Neural-network predictions for possibly hypothetical materials (not first-principles results):

At the ML-r2SCAN+rVV10 and r2SCAN level, Ba₈Sr₄Te₉S₃ (P2/c) shows a ΣI_IR of 4031 km/mol.
At the ML-r2SCAN+U and HSE06 level, Co₂TiO₄ (Fd3̄m) shows a ΣI_IR of 5901 km/mol.
At the ML-DFT (r2SCAN) level, Na₃Nb₃O₆(BO₃)₂ (P31m) shows a ΣI_IR of 31402 km/mol.
According to ML-DFT (r2SCAN), CaH₉C₆N₃O₅ (Amm2) has a ΣI_IR of 12682 km/mol.
At the ML-r2SCAN+rVV10 and r2SCAN level, CsMg₃Sb₂As (P1) shows a ΣI_IR of 1504 km/mol.
According to ML-DFT (r2SCAN), Tl2Ba(CO3)2 (R-3m) has a ΣI_IR of 7766 km/mol.
According to ML-DFT (r2SCAN), Cu₂S (Pn3̄m) has a ΣI_IR of 88 km/mol.
According to ML-r2SCAN+rVV10 and r2SCAN, In₃SbSe₆ (P2₁/m) has a ΣI_IR of 3366 km/mol.
According to ML-r2SCAN+rVV10 and r2SCAN, LiCuGa₂Te₄ (I4̄) has a ΣI_IR of 1276 km/mol.
At the ML-DFT (r2SCAN) level, Mg₂ZnO₃ (P2₁) shows a ΣI_IR of 3099 km/mol.
At the ML-r2SCAN+U and HSE06 level, Fr₂LiMn₃Cu₂F₁₅ (P1̄) shows a ΣI_IR of 5947 km/mol.
According to ML-r2SCAN and HSE06, Li₂CoO₂ (Immm) has a ΣI_IR of 2386 km/mol.
At the ML-r2SCAN and PBEsol level, Ga₃Ge₂BPtS₃O₉ (P1̄) shows a ΣI_IR of 12635 km/mol.
At the ML-r2SCAN+U and HSE06 level, Mn₂Ga₄Si₅O₁₈ (Cccm) shows a ΣI_IR of 20009 km/mol.
According to ML-DFT (r2SCAN), TlAgBiAsF₈ (P2₁3) has a ΣI_IR of 3532 km/mol.
According to ML-DFT (r2SCAN), Ca₁₆Se₃SN₈ (R3̄m) has a ΣI_IR of 18463 km/mol.
At the ML-PBEsol+U level, Li₂FeO₂ (Immm) shows a ΣI_IR of 2579 km/mol.
According to ML-r2SCAN+rVV10 and r2SCAN, Tl₂GeS₃ (P1̄) has a ΣI_IR of 1912 km/mol.
At the ML-r2SCAN and HSE06 level, Ba₃Nd₄Cu₆P₆O₃₂ (P2₁) shows a ΣI_IR of 28115 km/mol.
According to ML-DFT (r2SCAN), CdGa₄Sb₄S (I4̄) has a ΣI_IR of 1937 km/mol.
At the ML-r2SCAN+rVV10 and r2SCAN level, Tl6OCl4 (P-1) shows a ΣI_IR of 3415 km/mol.
At the ML-DFT (r2SCAN) level, Ag₂MgGeS₄ (I4̄2m) shows a ΣI_IR of 2244 km/mol.
According to ML-DFT (r2SCAN), Li₃Ta₃OSeSF₁₂ (P4/n) has a ΣI_IR of 8142 km/mol.
At the ML-r2SCAN+rVV10 and r2SCAN level, K₃Ho₂Br₉ (R3̄c) shows a ΣI_IR of 1214 km/mol.